glassy Ge19Se55Si26; ML-r2SCAN+D3 (remark: a learned potential made the glass); formation energy: -0.23 eV atom⁻¹
glassy Al9As20Ga8Se63; ML-r2SCAN+D3 (remark: a learned potential made the glass); formation energy: -0.29 eV atom⁻¹
glassy Mg0.35Y0.34Si0.31O1.48; ML-r2SCAN (remark: a learned potential made the glass); formation energy: -3.26 eV atom⁻¹
glassy Si0.78Al0.18Ta0.04OxNy (N/(N+O) = 0.4); ML-r2SCAN (remark: a learned potential made the glass); formation energy: -2.10 eV atom⁻¹
glassy As23Sb13Se64; ML-r2SCAN+D3 (remark: a learned potential made the glass); formation energy: -0.06 eV atom⁻¹
amorphous Si57Sr35Mg8 oxide; ML-r2SCAN (remark: a learned potential made the glass); formation energy: -3.09 eV atom⁻¹
amorphous Si81Ta19 oxynitride with 23% N; ML-r2SCAN (remark: a learned potential made the glass); formation energy: -2.39 eV atom⁻¹
glassy Si0.56Ta0.44O2.22; ML-r2SCAN (remark: a learned potential made the glass); formation energy: -2.92 eV atom⁻¹
glassy As25Sb28Te47; ML-r2SCAN+D3 (remark: a learned potential made the glass); formation energy: 0.05 eV atom⁻¹
glassy Ga9Sb23Se63Si5; ML-r2SCAN+D3 (remark: a learned potential made the glass); formation energy: -0.30 eV atom⁻¹
glassy Sb15Se53Si12Te20; ML-r2SCAN+D3 (remark: a learned potential made the glass); formation energy: -0.17 eV atom⁻¹
glassy Ge54Se46; ML-r2SCAN+D3 (remark: a learned potential made the glass); formation energy: -0.09 eV atom⁻¹
amorphous Si91Sr9 oxynitride with 32% N; ML-r2SCAN (remark: a learned potential made the glass); formation energy: -2.27 eV atom⁻¹
glassy As15Sb26Se59; ML-r2SCAN+D3 (remark: a learned potential made the glass); formation energy: -0.11 eV atom⁻¹
glassy Si0.65Sr0.18Mg0.17OxNy (N/(N+O) = 0.27); ML-r2SCAN (remark: a learned potential made the glass); formation energy: -2.46 eV atom⁻¹
glassy La0.37Mg0.32Si0.31O1.495; ML-r2SCAN (remark: a learned potential made the glass); formation energy: -3.27 eV atom⁻¹
glassy Ge23S31Se23Si23; ML-r2SCAN+D3 (remark: a learned potential made the glass); formation energy: -0.30 eV atom⁻¹
glassy Si0.42La0.35Al0.23OxNy (N/(N+O) = 0.12); ML-r2SCAN (remark: a learned potential made the glass); formation energy: -3.04 eV atom⁻¹
glassy MgOxNy (N/(N+O) = 0.23); ML-r2SCAN (remark: a learned potential made the glass); formation energy: -2.11 eV atom⁻¹
glassy Sb12Se44Te44; ML-r2SCAN+D3 (remark: a learned potential made the glass); formation energy: 0.03 eV atom⁻¹
glassy S24Sb6Se30Si40; ML-r2SCAN+D3 (remark: a learned potential made the glass); formation energy: -0.34 eV atom⁻¹
amorphous Ta57As43 oxynitride with 39% N; ML-r2SCAN (remark: a learned potential made the glass); formation energy: -1.81 eV atom⁻¹
amorphous Si48Al37Ta15 oxynitride with 15% N; ML-r2SCAN (remark: a learned potential made the glass); formation energy: -2.65 eV atom⁻¹
amorphous Si69Sr22Mg9 oxide; ML-r2SCAN (remark: a learned potential made the glass); formation energy: -3.03 eV atom⁻¹
amorphous Ge21Si79; ML-r2SCAN+D3 (remark: a learned potential made the glass); formation energy: -0.47 eV atom⁻¹
glassy Si0.4Al0.32Sr0.28O1.56; ML-r2SCAN (remark: a learned potential made the glass); formation energy: -3.14 eV atom⁻¹
amorphous Ta80Ti20 oxide; ML-r2SCAN (remark: a learned potential made the glass); formation energy: -2.77 eV atom⁻¹
glassy Ge21Se30Te49; ML-r2SCAN+D3 (remark: a learned potential made the glass); formation energy: -0.02 eV atom⁻¹
glassy Si0.84La0.16O1.92; ML-r2SCAN (remark: a learned potential made the glass); formation energy: -3.04 eV atom⁻¹
glassy Ga0.98Al0.02OxNy (N/(N+O) = 0.06); ML-r2SCAN (remark: a learned potential made the glass); formation energy: -2.16 eV atom⁻¹
glassy Ga9S22Si4Te65; ML-r2SCAN+D3 (remark: a learned potential made the glass); formation energy: -0.12 eV atom⁻¹
glassy Al12As35Sb34Se19; ML-r2SCAN+D3 (remark: a learned potential made the glass); formation energy: -0.18 eV atom⁻¹